formula & symmetry & case & theory & result \\
\hline
C$_{18}$H$_{26}$CuBr$_4$O$_4$ & P-1 & - & ML-r2SCAN+rVV10 & ΔH$_f$ -0.2 eV per atom \\
calcium zirconium sulfide & Pnma & - & ML-r2SCANh & estimated band gap E$_g$ 2.1 eV \\
InNb$_3$S$_6$ & P6$_3$/mcm & - & ML-r2SCAN & elastic shear modulus 34 GPa \\
KSrTi63Bi3 & C2/m & - & ML-HSE06 & estimated band gap E$_g$ 0.0 eV \\
Y$_2$PdPtNi & Imm2 & - & ML-r2SCAN & elastic shear modulus 34 GPa \\
Sr$_4$GeN$_4$ & P-1 & (101) slab, from the bulk band edges & ML-HSE06 & ionisation energy 2.5 eV \\
neodymium indate perovskite & - & O diffusion via vacancies, ion charge: -2, path: the easiest & ML-HSE06 on a learned potential's paths & migration energy 0.5 eV \\
RhNb$_3$S$_6$ & P6$_3$22 & (0001) slab & ML-r2SCAN & workfunction 4.7 eV \\